crystal, symmetry, case, method, remark, result
Ti(0001)/MoSSe monolayer (S side down) contact, -, -, ML-r2SCAN+rVV10 with HSE06 band edges, this method failed a lab check, ΦBn 0.8 eV
"Ba3Pt in contact with amorphous HfO2, interfacial oxygen 2 nm⁻²", -, -, ML-r2SCAN, a learned potential made the glass, ideal work of separation with unrelaxed surfaces 2.4 J/m^2
MnSiF6, R-3, -, ML-r2SCAN+U, -, modulus of rigidity (G) 28 GPa
F-43m LiZnP(110) on Pnma GeS(001), -, -, ML-r2SCAN+rVV10 with HSE06 band edges, -, valence-band offset (LiZnP minus GeS) 0.4 eV
MnZrGe, P-62m, -, "ML-r2SCAN, quasi-harmonic to first order", -, average linear CTE at 300 K (r2SCAN) 10 ppm/K
BiSnLa, Cmcm, -, ML-r2SCAN, -, predicted electronic band gap 0.0 eV
Ga4GeS7, Pc, "S–Ge antisite pair, charge: 0", ML-r2SCAN+rVV10, -, ΔE for site exchange of a nearby atom pair 3.2 eV
Pb in Pt at 650 K, -, -, ML-r2SCAN, -, intergranular segregation free energy -0.6 eV
"XeIF7(001) on a TaP(001) substrate, fit 4", -, -, ML-r2SCAN+rVV10, this method failed a lab check, work of separation 5.3 J/m^2
CuCdYAs2, P3m1, -, ML-r2SCAN+U, -, bulk modulus K 77 GPa
IrMoB, Pnma, -, ML-r2SCAN, -, plasma frequency 2.4 eV
Si2CN4(100) on a LuMg(110) substrate, -, -, ML-r2SCAN+rVV10, this method failed a lab check, work of separation 2.3 J/m^2